Estimates, from a fitted model

Columns: ML-estimated rigidity modulus [GPa]; ML-estimated volume per atom [Å^3]; ML-estimated room-temperature thermal conductivity [W m⁻¹ K⁻¹]
Sm<sub>0.05</sub>Ho<sub>0.95</sub> = 25.6 31 8
elemental fluorine (F) = 3.52 15.2 2.3
NaAlSi<sub>3</sub>Se<sub>8</sub> (P-1, #2) = 12.0 26 0.8
Y2Zr2O7 = 92 13.1 2.2
Al<sub>0.08</sub>Ga<sub>0.92</sub>Te = 15.6 30 4.7
CSbTe<sub>4</sub> = 9.1 30 1.1
KLa<sub>3</sub>I<sub>10</sub> = 9.0 40 0.43
Hf<sub>3</sub>AlC = 96 17.3 20
CrCoIr = 153 12.4 33
Dy<sub>3</sub>Pt<sub>2</sub>Ni<sub>6</sub> = 62 15.5 15
Mn<sub>2.43</sub>Fe<sub>0.47</sub>Ca<sub>0.12</sub>Al<sub>1.98</sub>Si<sub>2.55</sub>Ge<sub>0.45</sub>O<sub>12</sub> = 94 9.9 3.7
Fe<sub>2</sub>Se<sub>2</sub>O<sub>7</sub> = 27.9 13.1 3.4
Bi<sub>0.6</sub>In<sub>1.4</sub>S<sub>3</sub> = 21.2 23 0.9
Ti6GaSiC4 (P63/mmc) = 134 12.2 27
Fe2.925Ca0.081Mg0.069Al1.9Si2.7Zr0.3O12 = 93 9.7 3.9
Ti2.75Nb0.25Al1.1C1.8 = 122 13.2 26